{"formula": "TiAlSi2", "sg": "I-4m2", "xc": "ML-r²SCAN", "ε2 at 633 nm": 24.2}